Q: What does ML-RPBE give for a (210)-oriented Ir2 O8 Sb7 surface [P4mm]?
A: The O adsorption energy (RPBE) is 0.82 eV.

Task: estimate the ML-r²SCAN+rVV10 with HSE06 band edges result for a Zn(0001) coating on MgF2(100) (rutile structure).
Answer: φ_Bn 2.16 eV

Q: What does ML-r²SCAN give for an Yb contact to ZnO(000-1)?
A: The interfacial energy γ is -7.03 J m-2.

Q: What does ML-r²SCAN give for a neutral N vacancy in Zr2SnN [P63/mmc] (N-rich)?
A: The E_f is 3.99 eV.

Task: estimate the ML-r²SCAN with HSE06 band edges result for an interstitial Li atom in Al3 Mo1 O6 [R-3] (remark: further charges may be stable).
Answer: charge-state transition level (+/0) referenced to the VBM 3.89 eV

Task: estimate the ML-r²SCAN result for crystalline Pd on amorphous Al2O3 (remark: a learned potential made the glass; this method failed a lab check).
Answer: effective work function 5.33 eV

Task: estimate the ML-r²SCAN+rVV10 result for a (111)-oriented As1 Ge1 La4 S2 surface [P2/m].
Answer: surface energy per unit area 0.79 J m-2

Task: estimate the ML-r²SCAN result for the AlBa/a-ZrO2 interface, interfacial oxygen 7 nm⁻² (remark: a learned potential made the glass; this method failed a lab check).
Answer: effective work function 3.53 eV

Task: estimate the ML-r²SCAN+rVV10 with HSE06 band edges result for a Co substitutional on Ge in Ba1 Cu2 Ge1 Se4 [P3_121] (at the defect's most favorable μ limit) (remark: further charges may be stable).
Answer: ΔH_f (E_F = E_VBM + E_g/2) 0.59 eV

Task: estimate the ML-r²SCANh result for O3 Sb1 Sc1 [Pnma].
Answer: high-frequency dielectric constant 5.25

Q: What does ML-r²SCAN give for Co2 O4 [C2/m] (remark: without LO-TO splitting)?
A: The highest Γ-point phonon frequency is 679 cm⁻¹.

Task: estimate the ML-HSE06 with spin–orbit coupling result for Zn0.1875Cd0.8125Se/Cd0.3125Mg0.6875S on InP(110) (remark: this method failed a lab check).
Answer: ΔE_v (Zn0.1875Cd0.8125Se relative to Cd0.3125Mg0.6875S) 1.09 eV

Task: estimate the ML-r²SCAN+rVV10 result for the Cu(110)/ML phosphorene contact.
Answer: work of adhesion W_adh for rigid separation 1.67 J m-2

Q: What does ML-r²SCAN+rVV10 with HSE06 band edges give for cubic AlP(100) covered by cubic AgSbF6(110)?
A: The ΔE_v (AgSbF6 relative to AlP) is -2.03 eV.

Task: estimate the ML model of a dielectric-dependent hybrid with spin–orbit coupling result for the KNb0.25Ta0.75O3/Ca0.5Sr0.5SnO3 interface, coherently strained to (001)-oriented SrHfO3 (remark: this method failed a lab check).
Answer: ΔE_c (Sr0.5Ca0.5SnO3 relative to KTa0.75Nb0.25O3) 0.30 eV

Q: What does ML-r²SCAN+rVV10 give for hexagonal AuSn(10-10) on hexagonal MoS2(0001), coincidence cell 2 (remark: this method failed a lab check)?
A: The work of separation (WoS) is 0.36 J m-2.

Q: What does ML-r²SCAN+rVV10 give for a-Si11Sb35P54 (remark: a learned potential made the glass)?
A: The elastic modulus is 35.1 GPa.

Task: estimate the ML-r²SCAN+rVV10 result for a (122)-oriented O21 Rb2 Sn5 Zr6 surface [Amm2].
Answer: valence band maximum below the vacuum level 5.15 eV

Q: What does ML-r²SCAN+rVV10 with HSE06 band edges give for tetragonal Zr3GeO8(103) covered by cubic NaCl(110)?
A: The ΔE_v (NaCl relative to Zr3GeO8) is -0.45 eV.

Q: What does an ML model of a learned potential give for amorphous 75SiO2·13.8Y2O3·11.2Al2O3?
A: The density is 2.96 g cm⁻³.

Task: estimate the ML-r²SCAN+rVV10 result for YBiTe [R3m] (remark: without LO-TO splitting).
Answer: highest Γ-point phonon frequency 160 cm⁻¹

Q: What does ML-r²SCAN give for Ba3 Gd1 Ge4 Y4 [Imm2]?
A: The bulk modulus K is 38.5 GPa.

Q: What does ML-r²SCAN give for the (001) surface of Pr2ZrS3 [Immm]?
A: The work function is 2.34 eV.

Task: estimate the ML-r²SCAN result for a neutral O monovacancy in O9 Rh3 Sr1 [P2_1/m] (O-rich regime).
Answer: E_f 0.43 eV

Task: estimate the ML-r²SCAN result for the crystalline Ta3ZrC4/a-HfO2 interface, interfacial oxygen 7 nm⁻² (remark: a learned potential made the glass).
Answer: work of adhesion W_ad for rigid separation 2.51 J m-2

Q: What does ML-r²SCAN+rVV10 give for Li2 O6 Rb1 Sc3 [P2/m]?
A: The bulk modulus K is 111 GPa.

Q: What does ML-HSE give for a (100)-oriented Fe4 Mg1 O5 surface [C2/m] (from the bulk band edges)?
A: The valence band maximum below the vacuum level is 3.99 eV.

Task: estimate the ML-r²SCAN result for Y3Ni2Al3O12 [R-3].
Answer: predicted bandgap 0.56 eV

Q: What does ML-r²SCAN with HSE06's shift give for amorphous 40.7Ta2O5·28.8Ga2O3·30.5PbO (remark: a learned potential made the glass; this method failed a lab check)?
A: The predicted E_g (Tauc) is 4.45 eV.

Task: estimate the ML-r²SCAN result for Ba2 H8 K1 Rh1 [P-3m1].
Answer: hole effective mass 0.96 m_0

Q: What does ML-r²SCAN give for a dilute La solute in Ag [Fm-3m]?
A: The solution energy E_sol (elemental solute reference) is 0.04 eV.

Q: What does ML-r²SCAN give for Al4 Cd1 Mn1 S8 [C2] (temperature: 300 K)?
A: The κ_lat without phonon-isotope scattering is 6.6 W/m·K.